Surrogate-model predictions

## cubic aluminium arsenide, C–N defect pair (C_As–N_As)
ML-HSE06 results
binding energy (positive if they attract) (between neutral defects): -0.18 eV

## wurtzite GaN [P63mc], O on N's site next to interstitial Be
ML-predicted HSE06 results
binding energy (positive if they attract) (between neutral defects): 0.04 eV